Task: estimate the ML-HSE06 + spin-orbit coupling result for In0.25Al0.625Ga0.125As0.0625Sb0.9375/In0.625Al0.375As on InP(110) (remark: this method failed a lab check).
Answer: VBM of In0.25Al0.625Ga0.125As0.0625Sb0.9375 relative to In0.625Al0.375As 0.88 eV